Within ML-r2SCAN+U, Mo2Ni9ReO14 (P3m1) is found to have a single-crystal elastic constant C44 of 61.3 GPa. Within ML-r2SCAN, InSn4Er (Pmma) is found to have a single-crystal elastic constant C44 of 22.5 GPa. Within ML-r2SCAN, Ga2Er6Ni (P-62m) is found to have a single-crystal elastic constant C44 of 43.0 GPa. Al40ZnFe12Si (Pm) was studied in ML-r2SCAN, where its single-crystal elastic constant C44 equals 81.2 GPa. La2MgTe4 (C2/m) was studied in ML-r2SCAN+rVV10, where its single-crystal elastic constant C44 equals 19.3 GPa. Within ML-r2SCAN, Sc2AuAgO4 (Pmmn) is found to have a single-crystal elastic constant C44 of 13.3 GPa. Pd6Al8Mg3Ca2 (Pmna) was studied in ML-r2SCAN, where its single-crystal elastic constant C44 equals 42.9 GPa. Co6H5C3O18 (P21/m) was studied in ML-r2SCAN, where its single-crystal elastic constant C44 equals 35.3 GPa.